Surrogate-model predictions

compound & functional & remark & result \\
\hline
K₂PtS₂(011) with a ZrGeTe₄(010) overlayer & ML-estimated r²SCAN+rVV10 & - & interface separation energy 0.2 J m-2 \\
calcium cyanamide (011̄2) with a titanium dioxide (112) (I4₁/amd) overlayer & ML-estimated r²SCAN+rVV10 & - & interface separation energy 0.7 J m-2 \\
orthorhombic perovskite-structured calcium titanate (100)/platinum(111) interface & ML-estimated r²SCAN+rVV10 & this method failed a lab check: a work of adhesion's change between two substrates & work of interfacial separation per unit area 1.1 J m-2 \\
PbTi₃O₇(100) with a copper gallium diselenide (110) overlayer & ML-estimated r²SCAN+rVV10 & - & interface separation energy 0.7 J m-2 \\
indium(110) with a chromium dioxide (101) overlayer & ML-estimated r²SCAN+rVV10 & - & interface separation energy 1.6 J m-2 \\
tantalum nitride (101̄0) (P6̄m2) with a Co₂MnSn(100) overlayer & ML-estimated r²SCAN+rVV10 & - & interface separation energy 3.7 J m-2 \\
barium ditelluride (101) with a nickel(100) overlayer & ML-estimated r²SCAN+rVV10 & this method failed a lab check: work of separation & interface separation energy 2.2 J m-2 \\
P63mc CdS(10-10) on R-3 CrI3(0001) & ML-estimated r²SCAN+rVV10 & - & interface separation energy 0.3 J m-2 \\
MgPd(100) with a Ti₂GaN(101̄0) overlayer & ML-estimated r²SCAN+rVV10 & - & interface separation energy 2.1 J m-2 \\
Mg₃Nb₆O₁₁(0001) with a ThRh₃(111) overlayer & ML-estimated r²SCAN+rVV10 & this method failed a lab check: work of separation & interface separation energy 2.3 J m-2 \\
zinc tin arsenide (110) with an iron carbide (010) overlayer & ML-estimated r²SCAN+rVV10 & this method failed a lab check: work of separation & interface separation energy 2.4 J m-2 \\
silicon carbide (100) (F4̄3m) with a barium trisulfide (001) overlayer & ML-estimated r²SCAN+rVV10 & - & interface separation energy 2.9 J m-2 \\
tungsten disilicide (110) with a titanium ditelluride (0001) overlayer & ML-estimated r²SCAN+rVV10 & - & interface separation energy 1 J m-2 \\
diiron boride (211) with a trinickel silicide (111) overlayer & ML-estimated r²SCAN+rVV10 & - & interface separation energy 4.4 J m-2 \\
cadmium diphosphide (110) with a strontium molybdate (001) overlayer & ML-estimated r²SCAN+rVV10 & - & interface separation energy 0.6 J m-2 \\
Fm-3m ZrB12(111) on Pm-3m TbHg(110) & ML-estimated r²SCAN+rVV10 & - & interface separation energy 3.5 J m-2 \\